Approximate values from a learned model for materials that may not exist (not calculations).

When LiScCr$_{2}$O$_{8}$ (I$\bar{4}$m2, no. 119) is calculated with ML-HSE06, the electronic permittivity is 4.13.

When Sn7MnFe6F34 (C2/m) is calculated with ML-r²SCAN+U and HSE06, the electronic permittivity is 2.78.

We ran ML-r2SCAN on TeHfSe3 (Pnma) and found that its electronic permittivity by r2SCAN is 11.2.

When LiSr$_{5}$GdMg$_{5}$O$_{12}$ (P$\bar{1}$, no. 2) is calculated with ML-r2SCAN, the electronic permittivity is 3.46.

We ran ML-r²SCANh on calcium cyanamide (CaCN$_{2}$) (Pnnm, no. 58) and found that its electronic permittivity is 3.09.

When Cs6Ti3In4Ag6Se2S14 (Imm2) is calculated with ML-r2SCAN, the electronic permittivity is 5.27.

When K$_{2}$Sr$_{2}$PuO$_{6}$ (C2/m, no. 12) is calculated with ML-r²SCAN and HSE06, the electronic permittivity is 3.13.

When Li$_{3}$Gd$_{2}$Bi$_{3}$Te$_{9}$ (Immm, no. 71) is calculated with ML-HSE06, the electronic permittivity is 13.1.

We ran ML-r2SCAN on Cs$_{2}$LiScI$_{6}$ (Fm$\bar{3}$m, no. 225) and found that its electronic permittivity by r2SCAN is 3.92.

We ran ML-r2SCAN on hexagonal CoLa₃SiS₇ (P6₃) and found that its electronic permittivity is 7.13.

When LiV$_{3}$SiO$_{10}$ (P2$_{1}$/m, no. 11) is calculated with ML-r2SCAN, the electronic permittivity is 4.45.

When BaAg$_{2}$SnS$_{4}$ (Ama2, no. 40) is calculated with ML-r2SCAN, the electronic permittivity by r2SCAN is 5.87.

When Sr(O2)5 (P4/mcc) is calculated with ML-PBEsol, the electronic permittivity is 4.84.

We ran ML-r²SCAN and r²SCAN+rVV10 on Sr$_{3}$Al$_{3}$P$_{5}$ (I$\bar{4}$, no. 82) and found that its electronic permittivity is 7.47.

We ran ML-r2SCAN on MgCdZn2As4 (P21) and found that its electronic permittivity by r2SCAN is 15.4.

When Sr$_{2}$InPaO$_{6}$ (P2$_{1}$/c, no. 14) is calculated with ML-r²SCANh, the electronic permittivity is 3.84.